In place of calculations or measurements, all entries below give a machine-learned model's estimate of what the named method would yield. Some random noise has been added.

Q: What is the ML-HSE06 pairwise binding energy for a pair of adjacent defects in anatase TiO2 comprising interstitial F and a single Pt interstitial (remark: all defects neutral)? A: 2.96 eV.
ML-HSE06 pair binding energy (energy of the isolated neutral defects minus that of the neutral pair) for Sb occupying one Mo site paired with a single Ag atom replacing Mo at nearest-neighbour distance in MoS2 (P63/mmc): 0.65 eV.
For the nearest-neighbour configuration of one Sb atom in place of a host S atom and H substituting for S in WS2 (P63/mmc), the ML-HSE06 complex binding energy (sum of the two neutral formation energies minus that of the neutral pair) is 0.3 eV.
ML-HSE06 | F at an interstitial site adjacent to the Cu-on-Be substitution in wurtzite BeO | neutral-state binding energy | 2.83 eV
Question: For Cl on the O sublattice adjacent to a single Mn interstitial in Y2O3, what is the neutral complex binding energy in ML-HSE06? Answer: about -0.16 eV.
ML-HSE06 puts the neutral complex binding energy for the C_i defect as a nearest neighbour of Ti substituting for Mo in MoS2 (P63/mmc) at about 0.8 eV.
Next is the first-neighbour pair formed by F substituting for S and an extra F atom on the monolayer in monolayer WS2, where ML-HSE06 puts the neutral-pair binding energy (positive when the pair is more stable than its separate neutral parts) at about 2.0 eV.
Property: binding energy (energy released when two neutral defects form a neutral pair); system: the nearest-neighbour configuration of an extra Ti atom between lattice sites and the Au_i defect in CaF2; ML-HSE06 value: about 2.90 eV.
If you need the complex binding energy (sum of the two neutral formation energies minus that of the neutral pair) for Bi occupying one Si site with the H interstitial as its nearest neighbour in zircon, ZrSiO4, ML-HSE06 gives 1.65 eV.
Evaluating the neutral binding energy (referenced to the two isolated neutral defects, positive if pairing is favoured) for a single Fe atom replacing B and Ca on the B sublattice on neighbouring sites in cubic BN with ML-HSE06 gives about 0.27 eV.
For Se at a site normally held by F and Mo at a site normally held by Ca on neighbouring sites in CaF2, we find the ML-HSE06 binding energy (drop in energy from two distant neutral defects to one neutral pair) to be 6.1 eV.
In ML-HSE06, the binding energy (neutral pair relative to its separate neutral parts, positive if bound) associated with monolayer MoTe2 with vanadium occupying one Te site sitting right next to an added Ni atom on top of the layer is about 1.6 eV.
With exchange and correlation described by ML-HSE06, the pair dissociation energy (energy needed to split the neutral pair into isolated neutral defects) for GaP (F-43m) in which a vacancy on the P sublattice has captured the F_i defect is 4.0 eV.
